# Estimates from a network trained on simulations for known or invented materials

According to ML-r2SCAN, a BaTl electrode on a-SiO2 (remark: a learned potential made the glass) has a work of separation with slabs frozen at the interface geometry of 1.88 J m-2. According to ML-r2SCAN on a learned potential's paths, Nb vacancy hopping in cubic Nb5Ti4 (Fd-3m) (path: the easiest) has an activation barrier for hopping of 0.54 eV. At the ML-HSE06 level, monoclinic Al2Mg2Se5 (P21) shows a high-frequency relative permittivity of 4.67. According to ML-r2SCAN, tetragonal NiTeRh (P4/nnc) has an estimated band gap of 0.00 eV. At the ML-r2SCAN level, amorphous Fe72P17Si7B4 (remark: a learned potential made the glass) shows a formation energy relative to the pure elements of -0.12 eV per atom. According to ML-r2SCAN, the In–Y antisite pair in orthorhombic InCdYS4 (Imma) (charge: 0) has a formation energy of a close antisite pair of -0.19 eV. At the ML model of the study of a defect (r2SCAN+rVV10, against HSE06's band edges) level, Ca_i in orthorhombic PbS (Cmcm) (remark: further charges may be stable) shows a ΔE_f of the defect at midgap under optimal growth conditions for its formation of 1.69 eV. According to ML-r2SCAN, neutral Va_Mn in hexagonal MnZrSb2 (P63/mmc) (Mn-rich conditions) has a formation energy of 0.56 eV.